These notes report only estimates from a machine-learned model of what the named methods would give, not calculations or measurements. Some random noise has been added.

Note on the Mn_{Cd}–V_{Cd} center in zincblende cadmium telluride: complex binding energy (neutral defects, > 0 is attractive) with ML-predicted HSE06 hybrid DFT is about 1.21 eV.
Based on ML-predicted HSE06 hybrid DFT, the sequential binding energy (energy with which the preformed neutral cluster holds one further neutral interstitial) for interstitial hafnium attached to a vacancy with two In on neighbouring lattice sites in diamond cubic Si is estimated at 1.97 eV.
For a system consisting of Si containing the lithium interstitial attached to a single S2V defect, the ML-predicted HSE06 hybrid DFT incremental binding energy (separate cluster and interstitial minus the combined complex, all neutral) is 1.7 eV.
Result for a cluster of two As and one C substituted next to a vacancy in Si-I (remark: all defects neutral), ML-predicted HSE06 hybrid DFT level, total cluster binding energy: 4.1 eV.
When arsenic occupying one Ge site at the interface between Ta and Ge (100) (remark: an idealized interface) is treated with ML-predicted r2SCAN meta-GGA, the segregation energy per dopant atom is -1.5 eV.
Method: ML-predicted HSE06 hybrid DFT; property: association energy (energy cost of separating the pair) for neutral defects; structure: a complex of a Sc substitutional on Si and a W substitutional on Ge in zincblende SiGe (F$\bar{4}$3m, alloy in an ordered configuration); value: 1.59 eV.
Note that the ML-predicted HSE06 hybrid DFT E_bind for neutral defects (energy released on pairing) for the Ag-N pair (Ag_i–N_Ge) in Ge is about 1.2 eV.
The value we adopt for the ML-predicted HSE06 hybrid DFT binding energy of the complex (positive if bound) for neutral pair from neutral constituents of substitutional tungsten next to substitutional yttrium in Si-I is about 2.7 eV.
Turning to P on Ge's site next to interstitial Au in rutile GeO2 (P42/mnm), the ML-predicted HSE06 hybrid DFT binding energy (positive if they attract) (between neutral defects) amounts to 2.9 eV.
Note on an extra zinc atom between lattice sites where amorphous Sc0.6La0.4O1.5 meets Si (100) (remark: an idealized interface; a learned potential made the glass): interface segregation energy with ML-predicted r2SCAN meta-GGA is -3.0 eV.
ML-predicted r2SCAN meta-GGA dopant segregation energy for a single copper interstitial located at the Ge (110)/HfSi2 boundary (remark: an idealized interface): -2.4 eV.
The predicted association energy (energy released on pairing) for neutral defects for Zr at a substitutional site neighboring La at a substitutional site in diamond cubic elemental silicon (Fd-3m), using ML-predicted HSE06 hybrid DFT, is about 2.74 eV.
The ML-predicted r2SCAN+rVV10 functional places the impurity-modified work of separation for the Ta (110)/CaF2 (111) boundary decorated with fluorine at 7.9 atoms per nm² (remark: this method failed a lab check: a work of adhesion's change between two substrates) at 0.6 J/m^2.
The relaxed work of adhesion for the In (101)/Hf-terminated SrHfO3 (101) interface with 1.3e15 aluminum atoms per square centimetre (remark: not checked against measurements), according to ML-predicted r2SCAN meta-GGA, is 0.9 J/m^2.
For interstitial C next to interstitial Cr in zinc-blende GaSb (F-43m), the ML-predicted HSE06 hybrid DFT E_bind for neutral pair from neutral constituents (positive if bound) is 3.1 eV.
Entry for Pd (001) on tetragonal zirconia-structured ZrO2 (101) with chlorine at a dose of 4.4e14 cm^-2 between them (remark: this method failed a lab check: a work of adhesion's change between two substrates): ML-predicted r2SCAN+rVV10 interfacial work of separation (both surfaces relaxed, impurity retained by the one that binds it more strongly) = 0.4 J/m^2.
With ML-predicted HSE06 hybrid DFT, the association energy (neutral defects, positive = bound) for Li on Si's site next to N on Si's site in zinc-blende SiGe (F-43m, an ordered alloy) is 1.7 eV.
The ML-predicted HSE06 hybrid DFT data give the association energy (energy cost of separating the pair) for neutral pair from neutral constituents for an Al interstitial defect paired with a Bi substitutional on Si in zinc-blende Si0.5Ge0.5 (F-43m, an ordered alloy) as 0.0 eV.
